* YInSn intermetallic in P4/nmm, #129, (001)-oriented surface: an ML model of the study of adsorption in HSE06+D4 (starting from r2SCAN's structures) adsorption energy of O by HSE06+D4 -0.48 eV
* NbCoIr intermetallic in P6₃/mmc, #194, (112̄0)-oriented surface: an ML model of the study of adsorption in HSE06 (starting from r2SCAN's structures) adsorption energy of H by HSE06 -0.95 eV
* LiAgGa₂Te₄ (lithium silver gallium telluride) in C222₁, #20, (041)-oriented surface: an ML model of the study of adsorption in HSE06 (starting from r2SCAN's structures) adsorption energy of CO by HSE06 -0.28 eV
* Pd₁₇Te₁₅ (palladium telluride) in Pm3̄m, #221, (110)-oriented surface: ML-RPBE adsorption energy of O by RPBE 1.77 eV
* Y3ZrSc8Ru4 in R-3m, (0001) surface: an ML model of the study of adsorption in HSE06 (starting from r2SCAN's structures) adsorption energy of CO by HSE06 -2.72 eV
* Ga7Sn4 in R-3m, (02-21) surface: ML-RPBE adsorption energy of S by RPBE -0.51 eV
* Pb₂SnO₆ (lead tin oxide) in Pnnm, #58, (221)-oriented surface: an ML model of the study of adsorption in HSE06 (starting from r2SCAN's structures) adsorption energy of NH3 by HSE06 -1.48 eV
* Ni₇Sc₄Pb intermetallic in P4/nmm, #129, (001)-oriented surface: ML-RPBE adsorption energy of H by RPBE -0.08 eV